Surrogate-model predictions

With ML-r²SCAN+rVV10, we obtain for the cubic RbCl(100)/cubic Mg₃NF₃(100) interface an ideal work of separation (W_sep) of 0.4 J m-2. With ML-r²SCAN+rVV10, we obtain for Na(110) bonded to Ta-terminated TaN(0001) (ε-TaN type) (remark: this method has passed no lab check, and failed one on pairs that react) a separation work of 2.1 J m-2.